These calculated values have been blurred a little, so none is exact.

Approximate r2SCAN puts the energy barrier for migration within the (0 0 1) plane for In migration by the vacancy mechanism in La2O3 (P-3m1, hexagonal, on La's site, paired with a vacancy of La, charge -3) at 1.54 eV.
The short answer is that the approximate r2SCAN energy barrier for migration within the (0 0 1) plane for N migration by the interstitial mechanism in La2O3 (P-3m1, hexagonal, charge -3) is 1.25 eV.
System: Au migration by the interstitial mechanism in TiO2 (P42/mnm, rutile, charge +1); functional: approximate HSE06; [0 0 1] migration barrier: about 0.68 eV.
In this work, the 3D migration energy barrier E_m for Mg migration by the interstitial mechanism in ZnTe (F-43m, zinc-blende, charge +2) at the approximate HSE06 level is about 0.88 eV.
The value we adopt for the approximate HSE06 3D migration energy barrier E_m of Cl_{i} diffusion in tetragonal strontium titanium trioxide (1+ charge state) is about 1.7 eV.
The approximate r2SCAN prediction for the 3D migration energy barrier E_m of Be migration by the interstitial mechanism in AlAs (F-43m, zinc-blende, charge +2) is 0.98 eV.
The predicted 3D migration energy barrier E_m for diffusion of Ca-site Ga via Ca vacancies in fluorite-type calcium difluoride (1- charge state), using approximate r2SCAN, is about 1.43 eV.
The approximate HSE06 value of the 3D migration energy barrier E_m for N migration by the interstitial mechanism in ZnSe (F-43m, zinc-blende, charge 0, unpaired electrons: 1) is about 1.7 eV.
Entry for Au_{i} diffusion in garnet Y3Al5O12 (1- charge state) (remark: r2SCAN's barrier changed by +0.37 eV from the smaller supercell to the larger, so it may not be converged in the cell's size; In r2SCAN a form with the displaced host atom further from the guest, or the host further rearranged, lies up to 0.9 eV below the lowest compact form): approximate HSE06 3D migration energy barrier E_m = 0.95 eV.
